Within ML-r2SCAN+rVV10 with HSE06 band edges, the antiperovskite Ti3InN(111)/tetragonal Ga2AsP(001) [zincblende (100)] contact (remark: this method failed a lab check) is found to have a Φ_Bn of 1.0 eV.
Within ML-r2SCAN+rVV10 with HSE06 band edges, the cubic LaMg(110)/perovskite GdScO3(110) contact (remark: this method failed a lab check; 4f levels left out) is found to have a Φ_Bn of 1.9 eV.
Within ML-r2SCAN+rVV10 with HSE06 band edges, the cubic FeCo(110)/trigonal HfS2(0001) contact (remark: this method failed a lab check) is found to have a Φ_Bn of 0.3 eV.
the CsCl-type YbPd(110)/cubic CdSe(110) contact was studied in ML-r2SCAN+rVV10 with HSE06 band edges (remark: this method failed a lab check), where its Φ_Bn equals -0.3 eV.
the cubic ZrMo2(110)/hexagonal AlN(10-10) contact was studied in ML-r2SCAN+rVV10 with HSE06 band edges (remark: this method failed a lab check), where its Φ_Bn equals 2.5 eV.
Within ML-r2SCAN+rVV10 with HSE06 band edges, the α2-Ti3Al(0001)/fluorite-type HgF2(100) contact (remark: this method failed a lab check) is found to have a Φ_Bn of -0.1 eV.
Im-3m Cr(110) on Pnma GeSe(100), fit 3 was studied in ML-r2SCAN+rVV10 with HSE06 band edges (remark: this method failed a lab check), where its Φ_Bn equals 0.3 eV.
Within ML-r2SCAN+rVV10 with HSE06 band edges, Im-3m Nb(110) on P-3m1 BaMg2Bi2(0001) (remark: this method failed a lab check) is found to have a Φ_Bn of 0.2 eV.